At the ML-r2SCAN+rVV10 level, C10H4Ba2O9 (C2/c) shows a hole mass of 8.3 m_e.